Surrogate-model predictions

estimated r2SCAN+rVV10 predicts that CoAl (110) on top of YAlO3 (001) (remark: this method failed a lab check: a work of adhesion's change between two substrates) has a work of separation of 1.51 J/m².

estimated r2SCAN+rVV10 predicts that P6/mmm YCo5(0001) on P4/nmm ZrSiS(001) has a work of separation of 2.11 J/m².

estimated r2SCAN+rVV10 predicts that CaCrO4 (100) [I41/amd] with an Ir4Si5 (100) [P21/m] overlayer (remark: this method failed a lab check: work of separation) has a work of separation of 1.39 J/m².

estimated r2SCAN+rVV10 predicts that W2B (001) [I4/mcm] with a Cr5B3 (001) [I4/mcm] overlayer has a work of separation of 7.65 J/m².

estimated r2SCAN+rVV10 predicts that AuSn4 (010) [Ccce] with a MgAu (100) [Pm-3m] overlayer has a work of separation of 1.5 J/m².

estimated r2SCAN+rVV10 gives AgScSe2 (10-10) [P-3m1] with a ScVO4 (100) [I41/amd] overlayer a work of separation of 0.45 J/m².

estimated r2SCAN+rVV10 gives FeP2 (010) [Pnnm] with a MgB7 (011) [Imma] overlayer a work of separation of 2.47 J/m².

estimated r2SCAN+rVV10 predicts that Cu3NbSe4 (100) [P-43m] with a PrCd (100) [Pm-3m] overlayer (remark: this method failed a lab check: work of separation) has a work of separation of 2.15 J/m².

estimated r2SCAN+rVV10 predicts that ScSi (010) [Cmcm] with a Zr3Te (101) [I-4] overlayer has a work of separation of 2.04 J/m².

estimated r2SCAN+rVV10 gives LiNbO2 (0001) [P63/mmc] with a RbErO2 (0001) [R-3m] overlayer a work of separation of 0.69 J/m².

estimated r2SCAN+rVV10 predicts that C2/m Pt3Si(11-1) on Pmc21 AlGaN2(100) [wurtzite (11-20)] (remark: this method failed a lab check: work of separation) has a work of separation of 2.71 J/m².

estimated r2SCAN+rVV10 predicts that HoTe (100) [Fm-3m] with a Mo3Al2C (100) [P4132] overlayer has a work of separation of 2.03 J/m².

estimated r2SCAN+rVV10 predicts that Ni3B (001) [Pnma] with a Pd2Ge (10-10) [P-62m] overlayer has a work of separation of 3.69 J/m².

estimated r2SCAN+rVV10 gives CuCl (110) [F-43m] with an InAs (110) [F-43m] overlayer a work of separation of 0.43 J/m².

estimated r2SCAN+rVV10 gives P4/mcc NbTe4(110) on Pmmm KAuO2(011) (remark: this method failed a lab check: work of separation) a work of separation of 0.29 J/m².

estimated r2SCAN+rVV10 gives Bi (0001) on top of Sc2Si2O7 (110) (remark: this method failed a lab check: a work of adhesion's change between two substrates) a work of separation of 0.27 J/m².

estimated r2SCAN+rVV10 gives P-6m2 LiPd(0001) on P21/m Nb2Se3(10-1) a work of separation of 1.74 J/m².

estimated r2SCAN+rVV10 gives Im-3m Na(100) on P21/m HfSe3(001) (remark: this method failed a lab check: work of separation) a work of separation of 1.15 J/m².

estimated r2SCAN+rVV10 predicts that P2/c ScNbO4(11-1) on Fm-3m SrTe(100) has a work of separation of 0.7 J/m².

estimated r2SCAN+rVV10 gives Ni3Sn4 (20-1) [C2/m] with a TmMg (100) [Pm-3m] overlayer a work of separation of 3.1 J/m².

estimated r2SCAN+rVV10 gives NaF (100) [Fm-3m] with a V3Sb (100) [Pm-3n] overlayer (remark: this method failed a lab check: work of separation) a work of separation of 0.65 J/m².

estimated r2SCAN+rVV10 predicts that SnO (001) [P4/nmm] with an Ir3Ge7 (100) [Im-3m] overlayer (remark: this method failed a lab check: work of separation) has a work of separation of 0.64 J/m².

estimated r2SCAN+rVV10 predicts that CdSiAs2 (110) [I-42d] with a CuBr (110) [F-43m] overlayer has a work of separation of 0.84 J/m².

estimated r2SCAN+rVV10 predicts that In (101) on top of Ti-ended Ti2GaC (0001) (remark: this method has passed no lab check, and failed one on pairs that react) has a work of separation of 3.19 J/m².